Neural-network predictions.

Ca₂AuSn₃ (Fmmm), neutral Va_Au, Au-rich limit by ML-DFT-r2SCAN -> E_form 1.14 eV
YbP₅ (P2₁/m), (001)-oriented surface by ML-r2SCAN+rVV10 -> work function Φ 4.48 eV
glassy Ca₂₁.₉Si₂₀.₂O₄₈.₆N₉.₂ by ML-r2SCAN+rVV10 (remark: a learned potential made the glass) -> formation energy relative to the pure elements -2.91 eV atom⁻¹
HgGa₄P₄Se (R3m), N_Se by ML-r2SCAN with HSE06 band edges (remark: further charges may be stable) -> E(-/0) - E_VBM 0.05 eV
W₂Pd₅SiB₂ (P4/mbm), neutral Va_W, W-rich limit by ML-DFT-r2SCAN -> E_form 0.64 eV
LiLa₃Ho₃Al₃Te₂Se₁₂ (P3) by ML-r2SCAN+rVV10 -> shear modulus G 27.0 GPa
Y5S2Se4 (C2/m), (20-1) surface by ML-r2SCAN+rVV10 -> work function Φ 2.99 eV
glassy Na₃₅.₉Ga₁₈.₅O₄₅.₇ by ML-r2SCAN+rVV10 (remark: a learned potential made the glass) -> modulus of elasticity 52.4 GPa
CaCoSnO₄ (P2₁2₁2₁) by ML-DFT-r2SCAN -> K0 140 GPa
SrCu (Pmmn) by ML-DFT-r2SCAN -> unscreened plasma frequency 3.74 eV
ZrTi₂In₄ (I4/mmm) by ML-DFT-r2SCAN -> shear modulus G 54 GPa
Sr₄AlTaO₈ (Cmmm) by ML-DFT-r2SCAN -> electron effective mass 1.02 mₑ
amorphous Al2O3-Ga2O3-B2O3 (molar ratio 67:22:11) by ML-r2SCAN+rVV10 (remark: a learned potential made the glass) -> dens. 3.54 g/cm^3
monolayer SnS2 on Ru(10-11) by ML-r2SCAN+rVV10 with HSE06 band edges (remark: this method failed a lab check) -> Schottky barrier Φn 0.84 eV
crystalline Ag₃VN₄ electrode on amorphous hafnium oxide, interfacial oxygen 7 nm⁻² by ML-DFT-r2SCAN (remark: a learned potential made the glass) -> rigid work of separation 2.89 J m⁻²
NaBiOSe (P4/nmm), (102) surface by ML-DFT-r2SCAN -> surface energy γ 0.39 J m⁻²
YFe2P2 (P4/nmm) by ML-DFT-r2SCAN -> unscreened plasma frequency 2.61 eV
SiGe(110)–Ti₃Ir interface by ML-r2SCAN with HSE06 band edges (remark: this method failed a lab check) -> Schottky barrier Φn 0.54 eV
MgSiAs₂ (I-42d), (101)-oriented surface by ML-r2SCAN+rVV10 -> ionization potential 4.87 eV
orthorhombic tungsten diphosphide (010)/cubic zinc selenide (110) interface by ML-r2SCAN+rVV10 (remark: this method failed a lab check) -> ideal work of separation (W_sep) 0.50 J m⁻²
rhombohedral gallium fluoride (01-12)/tetragonal copper gallium diselenide (110) heterojunction by ML-r2SCAN+rVV10 with HSE06 band edges -> VBM of GaF₃ relative to CuGaSe₂ -6.05 eV
amorphous Ge17As3Se80 by ML-r2SCAN+rVV10 (remark: a learned potential made the glass) -> formation energy relative to the pure elements -0.07 eV atom⁻¹
Au(001) on S-ended Ti2SC(0001) (211 MAX structure) by ML-r2SCAN+rVV10 (remark: this method failed a lab check) -> separation work 1.44 J m⁻²
glassy gallium-antimony-tellurium (23 at.% Ga, 23 at.% Sb and 54 at.% Te) by ML-r2SCAN+rVV10 (remark: a learned potential made the glass) -> formation energy relative to the pure elements -0.15 eV atom⁻¹
Sr₇Mg₆Nb₂O₁₈ (R-3m) by ML-DFT-HSE06 -> predicted energy gap 4.55 eV
MgInAu (Pnma) by ML-DFT-HSE06 -> predicted energy gap 0.00 eV
Mg3Ga3Sn (P63/m), (10-10) surface by ML-DFT-r2SCAN -> work function Φ 3.92 eV
Pt3Zn2Te (I4/mmm), (102) surface by an ML model of the study of adsorption in HSE06 (starting from r2SCAN's structures) -> adsorption energy E_ads of S at the HSE06 level -0.70 eV
Hf (P6₃/mmc), isolated Co solute atom by ML-DFT-r2SCAN -> impurity solution energy relative to its pure element 1.07 eV
In₂AsP(001)–YPt₂ interface by ML-r2SCAN with HSE06 band edges (remark: this method failed a lab check) -> Schottky barrier Φn -0.24 eV
ScOF (Pnma), (101)-oriented surface by ML-DFT-r2SCAN -> ionization potential 7.33 eV
Rh, isolated Hf solute atom by ML-DFT-r2SCAN -> impurity solution energy relative to its pure element -2.62 eV